## HoCs3SbH5 (P213)
ML-r²SCAN results
ΔHf: -0.43 eV per atom

## Ga3P4 (Cmc21)
ML-r²SCAN+rVV10 results
ΔHf: -0.28 eV per atom

## RhRu5FeZr4HfN2 (P3m1)
ML-r²SCAN results
ΔHf: -0.86 eV per atom

## In3AuBa4 (P4/mmm)
ML-r²SCAN results
ΔHf: -0.57 eV per atom

## ScCuPo2 (P3m1)
ML-r²SCAN results
ΔHf: -0.62 eV per atom

## Al2PdBa (Cmcm)
ML-r²SCAN results
ΔHf: -0.64 eV per atom

## Si4O13P2 (P1)
ML-r²SCAN+rVV10 results
ΔHf: -2.77 eV per atom

## Hg8Cu8ZnAl7Zr8 (C2/c)
ML-r²SCAN results
ΔHf: -0.31 eV per atom

## YBaP (I4/mmm)
ML-r²SCAN+rVV10 results
ΔHf: -1.11 eV per atom

## PdCsH3 (P63/mmc)
ML-r²SCAN results
ΔHf: -0.25 eV per atom

## TlVF3 (P63/mmc)
ML-r²SCAN results
ΔHf: -2.63 eV per atom

## Ba3SiO (Pc)
ML-HSE06 results
ΔHf: -1.25 eV per atom

## Ga10Mg3As3P9 (R-3)
ML-r²SCAN results
ΔHf: -0.47 eV per atom

## SnCoSc3 (C2/m)
ML-r²SCAN results
ΔHf: -0.41 eV per atom

## Rh2Ni2Ca3Si4 (Immm)
ML-r²SCAN results
ΔHf: -0.79 eV per atom

## VZrGe2 (Pnnm)
ML-r²SCAN results
ΔHf: -0.59 eV per atom

## Th6BCl15 (Im-3m)
ML-r²SCAN+rVV10 results
ΔHf: -2.20 eV per atom

## Te4As4S3O (C2/m)
ML-r²SCAN+rVV10 results
ΔHf: -0.14 eV per atom

## C8H10N4O4S (P-1)
ML-r²SCAN+rVV10 results
ΔHf: -0.28 eV per atom

## C20H12Hf2O4Pb (P-1)
ML-r²SCAN+rVV10 results
ΔHf: -0.35 eV per atom

## molybdenum oxytetrafluoride (I4/m)
ML-r²SCAN+rVV10 results
ΔHf: -2.62 eV per atom

## W5La36TeO72 (P-1)
ML-r²SCAN results
ΔHf: -3.46 eV per atom

## Ni5CoTi2 (Pbam)
ML-r²SCAN+rVV10 results
ΔHf: -0.39 eV per atom

## AgCu5Ba4 (Amm2)
ML-r²SCAN results
ΔHf: 0.00 eV per atom